Neural-network predictions for known or invented materials.

crystal	symmetry	system	functional	remark	result
ZnCdTe₂	#115	cadmium diffusion via vacancies, ion charge: 2, path: the easiest	ML-r2SCAN+rVV10 on a learned potential's paths	-	migration energy 1.0 eV
Cs₂TlBr₅	#129	-	ML-r2SCAN and r2SCAN+rVV10	-	static dielectric constant ε0 8
hexagonal PdTe(101̄0)/monoclinic Te₂O₅(001) interface	-	-	ML-r2SCAN+rVV10	this method failed a lab check	interfacial work of separation 0.4 J m-2
P63/mmc AlTi4N3(0001) on P63/mmc Ti(0001)	-	-	ML-r2SCAN+rVV10	this method failed a lab check	interfacial work of separation 5.0 J m-2
NbSe₂ contact to 1L GaSe	-	-	ML-r2SCAN+rVV10 with HSE06 band edges	this method failed a lab check	n-type Schottky barrier height 2.2 eV
Ra₄MoS₅	#71	(013) surface	ML-DFT-r2SCAN	-	ionization energy 2.6 eV
TmRh₃C	#221	(210) surface	ML-DFT-r2SCAN	-	WF 3.9 eV
SiSnB₂S₆	#12	-	ML-r2SCAN+rVV10	-	estimated band gap 2.1 eV
Ra₂Cu₆Si₄GeO₁₈	#62	-	ML-r2SCAN and HSE06	-	static dielectric constant ε0 9
CdPdTeO₆	#163	temp. 300 K	ML-DFT-r2SCAN	-	lattice thermal conductivity κ_pure of isotopically pure material 11 W/(m K)
Hg₀.₆₈₇₅Zn₀.₃₁₂₅S₀.₁₈₇₅Se₀.₈₁₂₅/ZnCdSe (Zn content 25%) interface, coherently strained to (110)-oriented InAs	-	-	ML-HSE06 + spin-orbit coupling	this method failed a lab check	CBO (Zn₀.₂₅Cd₀.₇₅Se relative to Hg₀.₆₈₇₅Zn₀.₃₁₂₅S₀.₁₈₇₅Se₀.₈₁₂₅) 0.8 eV
Cu(100) contact to 1L SnS₂	-	-	ML-r2SCAN+rVV10	-	rigid work of separation 3.9 J m-2
Rb₃Li₂F₅	#139	-	ML-DFT-r2SCAN	-	hole eff. mass 5 m_e
selenium(IV) oxide	#92	(001) surface, from the bulk band edges	ML-DFT-HSE06	-	ionization energy 7.9 eV
Si-Ca-Y-O-N glass (cation ratio Si:Ca:Y = 78:18:4, N/(N+O) = 0.3)	-	-	ML-r2SCAN+rVV10	a learned potential made the glass	mass density (ρ) 2.8 g/cm^3
Nb₄V₂Si₅	#72	paired Nb-on-V and V-on-Nb antisites, charge: 0	ML-DFT-r2SCAN	-	formation energy of a pair of neighbouring anti-site defects 0.4 eV